Estimated by a model fitted to DFT

Calculations on Pmc21 ScAlN2(010) [wurtzite (10-10)] on R-3m CdCl2(0001) with ML-predicted r²SCAN+rVV10 yield a work of separation of 0.57 J/m².

Calculations on R-3c Fe2O3 (01-12) deposited on I4_1/amd SrCu2O2 (100) with ML-predicted r²SCAN+rVV10 yield a work of separation of 1.67 J/m².